Estimates for ideal, clean interfaces

{"compound": "hexagonal GaN(112̄0) with a LuMg(110) overlayer", "method": "estimated r²SCAN+rVV10", "remark": "this method failed a lab check: work of separation", "interfacial work of separation [J m-2]": 2.65}
{"compound": "BiTaO₄(010) with a PtCoO₂(0001) overlayer", "method": "estimated r²SCAN+rVV10", "remark": "this method failed a lab check: work of separation", "interfacial work of separation [J m-2]": 1.7}
{"compound": "AgSbF₆(110) with a HoRh(110) overlayer", "method": "estimated r²SCAN+rVV10", "remark": "this method failed a lab check: work of separation", "interfacial work of separation [J m-2]": 3.77}
{"compound": "PbS(100) with a NbGa₃(001) overlayer", "method": "estimated r²SCAN+rVV10", "remark": "this method failed a lab check: work of separation", "interfacial work of separation [J m-2]": 1.17}
{"compound": "Cmcm ZrSi2(010) on Pnnm NiSb2(010)", "method": "estimated r²SCAN+rVV10", "interfacial work of separation [J m-2]": 2.15}
{"compound": "Mg(0001) with a SrAg₅(101̄0) overlayer", "method": "estimated r²SCAN+rVV10", "interfacial work of separation [J m-2]": 1.57}
{"compound": "ZnTe(100) with a cubic TaN(100) overlayer", "method": "estimated r²SCAN+rVV10", "remark": "this method failed a lab check: work of separation", "interfacial work of separation [J m-2]": 1.16}
{"compound": "CaIn₂P₂(101̄0) with a MgO(100) overlayer", "method": "estimated r²SCAN+rVV10", "interfacial work of separation [J m-2]": 0.38}
{"compound": "interface between Co(0001) and rutile-type GeO₂(100)", "method": "estimated r²SCAN+rVV10", "remark": "this method failed a lab check: a work of adhesion's change between two substrates", "interfacial work of separation [J m-2]": 1.35}
{"compound": "Bi₂Ru₂O₇(111) with a Co₂MnSn(111) overlayer", "method": "estimated r²SCAN+rVV10", "interfacial work of separation [J m-2]": 3.11}
{"compound": "Pmc21 InGaN2(100) [wurtzite (11-20)] on C2/m AlNbO4(001)", "method": "estimated r²SCAN+rVV10", "interfacial work of separation [J m-2]": 0.96}
{"compound": "Na(110) with a Ni₂Ge(100) overlayer", "method": "estimated r²SCAN+rVV10", "interfacial work of separation [J m-2]": 1.51}
{"compound": "I41/amd YSi2(101) on P63/mmc Zr(10-10)", "method": "estimated r²SCAN+rVV10", "interfacial work of separation [J m-2]": 3.43}
{"compound": "P4/mmm TiAl(001) on P42/n Zr3Ge(100)", "method": "estimated r²SCAN+rVV10", "interfacial work of separation [J m-2]": 3.75}
{"compound": "NbIr₃(110) with a TaIr₃(111) overlayer", "method": "estimated r²SCAN+rVV10", "interfacial work of separation [J m-2]": 5.19}
{"compound": "Pnnm Pd2B(101) on P63/mmc Re(10-11)", "method": "estimated r²SCAN+rVV10", "interfacial work of separation [J m-2]": 4.72}
{"compound": "InSe(0001) [P6₃/mmc] with a hexagonal YSi₂(112̄0) overlayer", "method": "estimated r²SCAN+rVV10", "remark": "this method failed a lab check: work of separation", "interfacial work of separation [J m-2]": 0.55}
{"compound": "ZrIr₃(100) with a Sc₃InN(100) overlayer", "method": "estimated r²SCAN+rVV10", "interfacial work of separation [J m-2]": 4.72}
{"compound": "F-43m ZnSe(110) on I-43d Bi4Si3O12(110)", "method": "estimated r²SCAN+rVV10", "interfacial work of separation [J m-2]": 0.45}
{"compound": "ScPd₃(111) with a Zr₃AlN(001) overlayer", "method": "estimated r²SCAN+rVV10", "interfacial work of separation [J m-2]": 3.36}
{"compound": "interface between Ba(110) and Si-ended Ti₃SiC₂(0001)", "method": "estimated r²SCAN+rVV10", "remark": "this method has passed no lab check, and failed one on pairs that react", "interfacial work of separation [J m-2]": 2.35}
{"compound": "PrCd(110) with a Sm(0001) overlayer", "method": "estimated r²SCAN+rVV10", "interfacial work of separation [J m-2]": 2.01}
{"compound": "interface between Os(0001) and α-cristobalite-type SiO₂(001)", "method": "estimated r²SCAN+rVV10", "remark": "this method failed a lab check: a work of adhesion's change between two substrates", "interfacial work of separation [J m-2]": 2.03}
{"compound": "SnO₂(100) with a PrN(100) overlayer", "method": "estimated r²SCAN+rVV10", "interfacial work of separation [J m-2]": 1.19}
{"compound": "Ag₂ZnSnS₄(103) with an AlInN₂(110) [wurtzite (10-10)] overlayer", "method": "estimated r²SCAN+rVV10", "interfacial work of separation [J m-2]": 1.37}
{"compound": "LaP(100) with a CaS(100) overlayer", "method": "estimated r²SCAN+rVV10", "interfacial work of separation [J m-2]": 0.47}
{"compound": "P21/m ZrTe3(001) on Fm-3m HfO2(110)", "method": "estimated r²SCAN+rVV10", "remark": "this method failed a lab check: work of separation", "interfacial work of separation [J m-2]": 0.47}
{"compound": "I4/mcm Ta2B(101) on P-3m1 La2O2S(01-11)", "method": "estimated r²SCAN+rVV10", "remark": "this method failed a lab check: work of separation", "interfacial work of separation [J m-2]": 1.99}
{"compound": "interface between AgMg(110) and ZrC(001)", "method": "estimated r²SCAN+rVV10", "remark": "this method has passed no lab check, and failed one on pairs that react", "interfacial work of separation [J m-2]": 1.57}
{"compound": "AlAs(110) with a FeNi(001) overlayer", "method": "estimated r²SCAN+rVV10", "remark": "this method failed a lab check: work of separation", "interfacial work of separation [J m-2]": 2.14}
{"compound": "P21/c As2S3(010) on R-3m Sb2Te3(0001)", "method": "estimated r²SCAN+rVV10", "interfacial work of separation [J m-2]": 0.25}
{"compound": "CdTe(110) with a hexagonal La(0001) overlayer", "method": "estimated r²SCAN+rVV10", "remark": "this method failed a lab check: work of separation", "interfacial work of separation [J m-2]": 1.68}